Surrogate-model predictions

Crystal; Space group; Case; Method; Remark; Result
AlN; -; Al vacancy paired with Fe incorporated on the Al sublattice; ML-predicted HSE06; shallow levels aren't counted; acceptor level (−/0) above Ev 1.92 eV
3C-CSi; F-43m; Sb incorporated on the Si sublattice paired with N incorporated on the C sublattice; ML-estimated HSE06; -; E_bind (positive if bound) for N_C^• + Sb_Si^• → (N_C-Sb_Si)^•• -0.76 eV
HfO2; Pca21; As on Hf's site next to Sc on Hf's site; ML-predicted HSE06; -; E_bind (positive if bound) for Fermi energy at mid-gap 0.32 eV
tetragonal O2Zr; P4_2/nmc; interstitial C diffusion, doubly negative; surrogate r2SCAN; -; migration barrier 1.57 eV
theta-Al2O3; C2/m; interstitial C atom paired with Cd incorporated on the Al sublattice; surrogate HSE06; shallow levels aren't counted; triple acceptor level (3−/2−) above Ev 5.73 eV
GaN; -; interstitial Ni atom paired with Ge incorporated on the Ga sublattice; surrogate HSE06; shallow levels aren't counted; double donor level (+/2+) above Ev 1.23 eV
Si; -; interstitial Ni atom paired with an interstitial Fe atom; estimated HSE06; shallow levels aren't counted; donor level (0/+) above Ev 0.74 eV
ZnO; P63mc; Mo migration by the interstitial mechanism, wurtzite, charge 0; surrogate r2SCAN; -; migration barrier 1.17 eV
CuAu-I ordered InGaAs2; P-4m2; Si on Ga's site next to interstitial Co, an ordered alloy; ML-predicted HSE06; -; E_bind (positive if bound) for neutral pair from neutral constituents -0.34 eV
GaP; F-43m; W migration by the interstitial mechanism, zinc-blende, charge +2; estimated HSE06; -; migration barrier 1.4 eV
molybdenite (MoS2); P6_3/mmc; interstitial N atom paired with an interstitial K atom; estimated HSE06; -; E_bind (positive if bound) for Fermi energy at the valence band edge -0.02 eV
cubic BN; -; K incorporated on the B sublattice paired with Ga incorporated on the B sublattice; ML-estimated HSE06; -; E_bind (positive if bound) for Ga_B^× + K_B′′ → (Ga_B-K_B)′′ -0.12 eV
beta-N4Si3; -; In incorporated on the Si sublattice paired with Al incorporated on the Si sublattice; surrogate HSE06; shallow levels aren't counted; double acceptor level (2−/−) above Ev 1.53 eV
SnO; P4/nmm; C migration by the interstitial mechanism, tetragonal, charge +4; estimated HSE06; -; migration barrier 1.15 eV
β-Ga2O3; C2/m; W incorporated on the Ga sublattice paired with As incorporated on the Ga sublattice; ML-predicted HSE06; shallow levels aren't counted; transition level (4+/5+) above Ev 1.15 eV
MgO; -; Zn incorporated on the Mg sublattice paired with B incorporated on the Mg sublattice; estimated HSE06; -; E_bind (positive if bound) for B_Mg^× + Zn_Mg^× → (B_Mg-Zn_Mg)^× 0.82 eV
α-quartz O2Si; P3_221; Te incorporated on the O sublattice paired with Al incorporated on the Si sublattice; ML-predicted HSE06; -; E_bind (positive if bound) for neutral pair from neutral constituents 2.55 eV